Estimated by a model fitted to DFT

crystal & space group & system & theory & remark & result \\
\hline
cubic GaAs & - & vacancy left by a missing Ga atom paired with a single Li atom replacing Ga at nearest-neighbour distance & ML-estimated HSE06 & shallow levels aren't counted & position of the -2/-3 level above the VBM 0.84 eV \\
monoclinic HfO2 & - & empty O lattice site as a nearest neighbour of Hf substituting for O & ML-estimated HSE06 & shallow levels aren't counted & position of the -1/-2 level above the VBM 5 eV \\
wurtzite GaN & P63mc & nearest-neighbor pair of an O_i interstitial and a Sn_Ga substitution & ML-HSE06 & shallow levels aren't counted & energy of the +1/-1 transition above the valence band top 2.06 eV \\
α-Al2O3 & - & 1NN complex of the Si-on-O substitution with one Zr atom in place of a host Al atom & surrogate HSE06 & shallow levels aren't counted & transition level above valence band (+3/+2) 2.6 eV \\
alpha-quartz SiO2 & - & Hf substituting for Si next to an extra, interstitial N atom & ML-HSE06 & shallow levels aren't counted & thermodynamic charge transition level (+2/+1) from the valence band 0.78 eV \\
wurtzite AlN & - & substitutional lithium on the aluminum sublattice next to niobium in place of one aluminum atom & surrogate HSE06 & shallow levels aren't counted & ε(-1/-2) referenced to the valence band edge 4.95 eV \\
h-BN & P63/mmc & Ag substituting for B next to Lu substituting for B & ML-predicted HSE06 & shallow levels aren't counted & transition level above valence band (+1/0) 0.97 eV \\
alpha-CaF2 & - & O_F-Se_F complex & ML-HSE06 & shallow levels aren't counted & (+3/+2) level measured from the valence band maximum 1.53 eV \\
beta-Ga2O3 & - & In on Ga's site next to Na on Ga's site & ML-estimated HSE06 & shallow levels aren't counted & ε(-1/-2) − E_V 1.39 eV \\
4H-SiC & - & N replacing a Si atom beside In in place of one C atom & ML-HSE06 & shallow levels aren't counted & +1/0 charge-state transition energy above the VBM 1.01 eV \\
Hf0.5Zr0.5O2 in hafnia's polar orthorhombic form, with Hf and Zr in alternate (001) planes & - & C_Hf-Sr_Hf pair & ML-predicted HSE06 & shallow levels aren't counted & -4/-6 level, VBM-referenced 5.28 eV \\
monoclinic ZrO2 & P21/c & Si substituting for O next to a Li atom at an interstitial site & ML-predicted HSE06 & shallow levels aren't counted & transition level for +1/-1 relative to the VBM 3.11 eV \\
3C-GaP & - & Nb_Ga-F_i complex & ML-HSE06 & shallow levels aren't counted & transition level for 0/-1 relative to the VBM 1.43 eV \\